Estimated by a model fitted to DFT

ML-r2SCAN+rVV10 predicts that hexagonal Ti3Al(20-21) with an orthorhombic TaB(111) overlayer has a work of separation per unit area of 4.6 J m⁻².

ML-r2SCAN+rVV10 predicts that tetragonal PrOCl(001) with a cubic LaCd(100) overlayer (remark: this method failed a lab check: work of separation) has a work of separation per unit area of 0.9 J m⁻².

ML-r2SCAN+rVV10 gives tetragonal AgGaSe2(103) with a cubic Pb(111) overlayer (remark: this method failed a lab check: work of separation) a work of separation per unit area of 0.75 J m⁻².

ML-r2SCAN+rVV10 gives orthorhombic Ag2O3(110) with a hexagonal LaCu2(0001) overlayer (remark: this method failed a lab check: work of separation) a work of separation per unit area of 9.56 J m⁻².